formula  symmetry  system  method  E<sub>f</sub> [eV]
Ti<sub>5</sub>Ga<sub>14</sub>Sb<sub>10</sub>As<sub>7</sub>  #12  V<sub>Ga</sub><sup>×</sup> defect, Ga-rich  ML-r2SCAN+rVV10  1.15
MgTc<sub>2</sub>O<sub>8</sub>  #164  V<sub>Tc</sub><sup>×</sup> defect, Tc-rich  ML-r2SCAN meta-GGA  9.53
Zr5Ge4  P41212  neutral Ge vacancy, Ge-rich  ML-r2SCAN meta-GGA  3.32
GaRu<sub>2</sub>O<sub>6</sub>  #150  V<sub>O</sub><sup>×</sup> defect, O-rich  ML-r2SCAN meta-GGA  3.47
Sc<sub>4</sub>BN<sub>3</sub>  #12  V<sub>N</sub><sup>×</sup> defect, N-rich  ML-r2SCAN meta-GGA  4.29
Ca6Sn2O  Fm-3m  neutral O vacancy, O-rich  ML-r2SCAN meta-GGA  6.78
BaAcMnS<sub>4</sub>  #63  V<sub>Ba</sub><sup>×</sup> defect, Ba-rich  ML-r2SCAN meta-GGA  6.29
AgPO<sub>3</sub>  #2  V<sub>O</sub><sup>×</sup> defect, O-rich  ML-r2SCAN meta-GGA  3.46